Surrogate-model predictions (not first-principles results):

Na3Sc2PuSe6 (space group C2/m)
functional: ML-r2SCAN+rVV10
remark: without LO-TO splitting
top optical phonon: 249 cm⁻¹

Bi2ClCr2IO8 (space group #12)
functional: ML-r²SCAN
remark: without LO-TO splitting
top optical phonon: 854 cm⁻¹

Pt3Se2 (space group Pnnm)
functional: ML-r²SCAN
remark: without LO-TO splitting
top optical phonon: 243 cm⁻¹

Y2GaSbO7 (space group Imma)
functional: ML-r²SCAN
remark: without LO-TO splitting
top optical phonon: 785 cm⁻¹

Ag2NdS3Tl (space group #62)
functional: ML-r2SCAN+rVV10
remark: without LO-TO splitting
top optical phonon: 307 cm⁻¹

SrSc4Ti4O15 (space group P21)
functional: ML-r²SCAN
remark: without LO-TO splitting
top optical phonon: 806 cm⁻¹

HgMg2Te3 (space group #85)
functional: ML-r²SCAN
remark: without LO-TO splitting
top optical phonon: 282 cm⁻¹

C14H32N6 (space group #10)
functional: ML-r2SCAN+rVV10
remark: without LO-TO splitting
top optical phonon: 3275 cm⁻¹